Right, the ML-estimated band gap of K2Ag3Sb3Se7 is 1.49 eV.
Right, the ML-estimated elastic constant C12 of RbBaF3 is 21 GPa.
Right, the ML-estimated cell parameter c of CeNi2Se2 (I4/mmm) is 10.83 Å.
Right, the ML-estimated shear wave velocity of YNi3S4 is 2879 m/s.
Right, the ML-estimated formation energy of CV3 is -0.40 eV/atom.
Right, the ML-estimated band gap of Cu2GeS2.29Se0.71 is 1.57 eV.
Right, the ML-estimated atomic volume of Rb2SiI6O18 is 17.18 Å^3.
Right, the ML-estimated formation energy of SiRh4C4 is 0.15 eV/atom.